Surrogate-model predictions

Pbcn AlTaO4(010) on P63/m LaBr3(11-20) by ML-estimated r²SCAN+rVV10 -> ideal work of separation (W_sep) 0.3 J/m²
C(110) [Fd3̄m] grown on Ag₃PO₄(110) [P4̄3n] by ML-estimated r²SCAN+rVV10 -> ideal work of separation (W_sep) 2.6 J/m²
Ag₂BaGeS₄(001) [I4̄2m] grown on ZnAl₂S₄(100) [Fd3̄m] by ML-estimated r²SCAN+rVV10 -> ideal work of separation (W_sep) 0.9 J/m²
P-6m2 TaN(10-10) on P42/n Ag4SiO4(101) by ML-estimated r²SCAN+rVV10 (remark: this method failed a lab check: work of separation) -> ideal work of separation (W_sep) 1.3 J/m²